ML-r2SCAN predicts that rhombohedral NaYO2 (space group R-3m) has a hole density of states mass of 9 m_e.